According to ML-DFT (r2SCAN), the Y-Cu-Ga compound Y₃CuGa₃ (space group C2/m, no. 12) has a formation energy from the elements of -0.67 eV per atom.
According to ML-r2SCAN+rVV10, the rubidium mercury chloride Rb₂Hg₃Cl₈ (space group C2/m, no. 12) has an electron effective mass of 0.62 m_0.